Surrogate-model predictions

formula, method, remark, work of separation W_sep [J m⁻²]
P42/mnm V8N(100) on P-4m2 InGaAs2(112) [zincblende (110)], ML-r2SCAN+rVV10, this method failed a lab check: work of separation, 3.17
P63/mmc Sr(10-10) grown on R-3m RbHoSe2(10-14), ML-r2SCAN+rVV10, this method failed a lab check: work of separation, 0.85